Neural-network predictions for real and hypothetical materials (not first-principles results):

With ML-r2SCAN+rVV10, we obtain for the Mo(110)–bixbyite-structured In₂O₃(110) interface (remark: this method failed a lab check) an interfacial work of separation of 2.60 J m-2.